Estimated by a model fitted to DFT

an I4/mmm XeF₂(101)/Pn-3m Cu₂O(110) junction was studied in estimated r2SCAN+rVV10, where its interface separation energy equals 1.38 J/m2. a Pm-3m BaNbO₃(111)/Pm-3m BaZrO₃(100) junction was studied in estimated r2SCAN+rVV10 (remark: this method failed a lab check: work of separation), where its interface separation energy equals 1.73 J/m2. Within estimated r2SCAN+rVV10, a F-43m SiC(110)/I-42m Cu₂CdGeTe₄(110) junction is found to have an interface separation energy of 1.2 J/m2. a P4/mmm TaRu(101)/Pmmn Ag₃Sn(001) junction was studied in estimated r2SCAN+rVV10, where its interface separation energy equals 3.04 J/m2. Fm-3m Al(111) on P63/mmc Er(10-10) was studied in estimated r2SCAN+rVV10, where its interface separation energy equals 2.53 J/m2. Within estimated r2SCAN+rVV10, a Pm-3m TmIn₃(111)/Fm-3m Cs₂SnCl₆(111) junction (remark: this method failed a lab check: work of separation) is found to have an interface separation energy of 0.72 J/m2. a Pa-3 PdSb₂(110)/P4₂/mnm SnO₂(110) junction was studied in estimated r2SCAN+rVV10 (remark: this method failed a lab check: work of separation), where its interface separation energy equals 1.16 J/m2. a P4/mmm TiAl(101)/R-3m PtCoO₂(0001) junction was studied in estimated r2SCAN+rVV10, where its interface separation energy equals 7.37 J/m2. Fm-3m Co(111) on C2 Ni5Ge3(100) was studied in estimated r2SCAN+rVV10, where its interface separation energy equals 3.54 J/m2. Within estimated r2SCAN+rVV10, P63/mmc Os(0001) on Pm-3m LaPb3(100) is found to have an interface separation energy of 2.85 J/m2. Within estimated r2SCAN+rVV10, a P2₁/m MoTe₂(001)/P-3m1 PtTe₂(0001) junction is found to have an interface separation energy of 0.32 J/m2. Within estimated r2SCAN+rVV10, a P6/mmm YCo₅(10-10)/Pm-3m NiAl(110) junction is found to have an interface separation energy of 3.81 J/m2. a Fd-3m CoAl₂O₄(100)/P4mm PbTiO₃(100) junction was studied in estimated r2SCAN+rVV10, where its interface separation energy equals 2.23 J/m2. Within estimated r2SCAN+rVV10, a P-3m1 PtSe₂(0001)/I4/mmm Ca₄As₂O(001) junction (remark: this method failed a lab check: work of separation) is found to have an interface separation energy of 0.65 J/m2. Within estimated r2SCAN+rVV10, P63/mcm Hf5Al3N(10-10) on Pm-3m TbMg(100) is found to have an interface separation energy of 2.55 J/m2. a P4₂/mnm MoO₂(100)/I4₁/amd Mg₂NF(101) junction was studied in estimated r2SCAN+rVV10 (remark: this method failed a lab check: work of separation), where its interface separation energy equals 1.07 J/m2.